| crystal | space group | theory | ΔE_f [eV/atom] |
|---|---|---|---|
| Sr5CrAg4 | P4/mmm | ML-DFT-r2SCAN | -0.10 |
| ZnIn2P2Br2 | Pmn2_1, #31 | ML-r²SCAN+rVV10 | -0.60 |
| ordered Ga0.75Al0.25N | P3m1, #156 | ML-DFT-r2SCAN | -0.90 |
| Al2CuSiO6 | P-1, #2 | ML-DFT-r2SCAN | -2.68 |